B4Al2O9 (C2/m), (100) surface
functional: an ML model of the study of adsorption in HSE06 (starting from r2SCAN's structures)
HSE06-calculated hydrogen adsorption energy ΔE_H: 1.83 eV